Surrogate-model predictions

{"compound": "P-3m1 Sc2C(10-10) on P3121 GeO2(10-10)", "method": "ML-predicted r2SCAN+rVV10", "remark": "this method failed a lab check: work of separation", "interfacial work of separation [J/m^2]": 3.6}
{"compound": "film of P2O5(100) on ScF3(110)", "method": "ML-predicted r2SCAN+rVV10", "interfacial work of separation [J/m^2]": 0.5}
{"compound": "film of Ta2O5(110) on AlWO4(20-1)", "method": "ML-predicted r2SCAN+rVV10", "interfacial work of separation [J/m^2]": 0.6}
{"compound": "V(110) on YTaO4(010) (M′-fergusonite structure)", "method": "ML-predicted r2SCAN+rVV10", "remark": "this method failed a lab check: a work of adhesion's change between two substrates", "interfacial work of separation [J/m^2]": 2.1}